# Approximate values from a learned model for known or invented materials (not calculations)

We ran ML-r2SCANh on AlCu7Si2Ag2P20 in I-4 and found that its formation enthalpy is -0.2 eV atom⁻¹.